Rough figures, taken from calculations and perturbed at random.

Next is a Ga monovacancy adjacent to Ca incorporated on the Ga sublattice in alpha-gallium(III) nitride (remark: Ca_Ga–v_Ga(-4) may not be converged; Ca_Ga–v_Ga can rearrange into a lower defect), where approximate DFT-r2SCAN puts the E_rel (lowest found at r = 4.5 Å, q = -4, zero at the nearest pair) at about -0.23 eV.
We consider Si on Zn's site next to Si on Zn's site in wurtzite ZnO (P63mc) (remark: Si_Zn–Si_Zn(+4) may not be converged), for which the approximate DFT-r2SCAN E_rel (lowest found at r = 4.56 Å, q = +4, zero at the nearest pair) is -1.0 eV.
Within the approximate DFT-r2SCAN approximation, the E_rel (lowest found at r = 3.85 Å, q = -1, zero at the nearest pair) for the Ga–vacancy pair in diamond cubic silicon (Fd-3m) takes the value about 0.66 eV.
Approximate DFT-r2SCAN puts the E_rel (lowest found at r = 4.52 Å, q = -2, zero at the nearest pair) for Al on Si's site next to Ga on Si's site in diamond cubic Si (Fd-3m) at about -0.39 eV.
System: a C monovacancy adjacent to P incorporated on the Si sublattice in zinc-blende silicon carbide; functional: approximate DFT-r2SCAN; E_rel (lowest found at r = 3.61 Å, q = +1, zero at the nearest pair): about 1.0 eV.
With the approximate DFT-r2SCAN functional, the E_rel (lowest found at r = 4.52 Å, q = -2, zero at the nearest pair) for a Ga monovacancy adjacent to Te incorporated on the P sublattice in 3C-gallium(III) phosphide works out to about 1.1 eV.
The E_rel (lowest found at r = 2.95 Å, q = -1, zero at the nearest pair) obtained with approximate DFT-r2SCAN for P on a lattice site adjacent to Be on a lattice site in cubic diamond (carbon) is about 0.21 eV.
Within approximate DFT-r2SCAN, the E_rel (lowest found at r = 3.74 Å, q = +3, zero at the nearest pair) for Ge incorporated on the Ga sublattice adjacent to F incorporated on the N sublattice in alpha-gallium(III) nitride comes to about -0.6 eV.
With the approximate DFT-r2SCAN functional, the E_rel (lowest found at r = 4.87 Å, q = +2, zero at the nearest pair) for an O monovacancy adjacent to Sn incorporated on the Hf sublattice in monoclinic hafnium dioxide works out to 0.53 eV.
Method: approximate DFT-r2SCAN; property: E_rel (lowest found at r = 4.3 Å, q = -2, zero at the nearest pair); structure: an In monovacancy adjacent to F incorporated on the O sublattice in bixbyite indium sesquioxide (Ia-3); value: 1.06 eV.
With approximate DFT-r2SCAN, the E_rel (lowest found at r = 3.85 Å, q = -1, zero at the nearest pair) for La incorporated on the Al sublattice adjacent to Ca incorporated on the Al sublattice in alpha-aluminium oxide (R-3c) is 0.3 eV.
The approximate DFT-r2SCAN value of the E_rel (lowest found at r = 4.19 Å, q = +1, zero at the nearest pair) for Ca on Y's site next to a vacancy of O in cubic Y2O3 (Ia-3) is 0.38 eV.
Approximate DFT-r2SCAN predicts the E_rel (lowest found at r = 4.5 Å, q = +3, zero at the nearest pair) for Ge on Y's site next to a vacancy of O in cubic Y2O3 (Ia-3) to be 1.16 eV.
